Estimates from a network trained on simulations (not first-principles results)

At the ML-r2SCAN meta-GGA level, Ti8C9N3 (P31) shows a plasma frequency ω<sub>p</sub> of 2.52 eV.
At the ML-r2SCAN meta-GGA level, BZr<sub>4</sub>N<sub>5</sub> (C2/m, monoclinic) shows a r2SCAN plasma frequency of 4.99 eV.